Formula	Symmetry	System	Functional	Remark	Result
AuPd4Zn3	P4/mmm, tetragonal	-	ML-r²SCAN	-	rigidity modulus 50 GPa
MgGeP2 (21-31) surface	R-3, rhombohedral	from the bulk band edges	ML-HSE06	-	VBM depth below vacuum 5.57 eV
Th2Co2In	Cmmm	Th and Co on each other's sites, charge: 0	ML-r²SCAN	-	E_f (close antisite pair) 2.92 eV
VNiIrZn	I-4m2, tetragonal	-	ML-r²SCAN	-	plasma frequency ωp 2.39 eV
RbPr(CO3)2	P-1, triclinic	-	ML-r²SCAN	-	bulk modulus B0 53 GPa
tetragonal BaTiO3(100) grown on tetragonal AgLaOS(001)	-	-	ML-r2SCAN+rVV10 with HSE06 band edges	-	valence band offset ΔEv (positive if lower in AgLaOS) -1.55 eV
Zr2IrSi2	C2/m, monoclinic	-	ML-r²SCAN	-	plasma frequency ωp 2.79 eV
cubic Na2S(111) on top of hexagonal LiPd(0001)	-	-	ML-r2SCAN+rVV10	this method failed a lab check	interface separation energy 0.87 J m⁻²
CsNdHfCu2Te3Se2	P-4m2, tetragonal	-	ML-r²SCAN	4f levels left out	estimated bandgap 1.24 eV
a-TaLaON (27.7 at.% Ta, 2.1 at.% La, 66 at.% O and 4.2 at.% N)	-	-	ML-r²SCAN	a learned potential made the glass	estimated energy gap including band tails 3.21 eV
Ni(111) on anti-rutile-type Ti2N(111)	-	-	ML-r2SCAN+rVV10	this method failed a lab check	work of interfacial separation per unit area 3.71 J m⁻²
BaLiScS3	Cmcm	Li migration by the interstitial mechanism, charge: 1, path: the easiest	ML-r2SCAN on a learned potential's paths	-	activation energy for migration 0.61 eV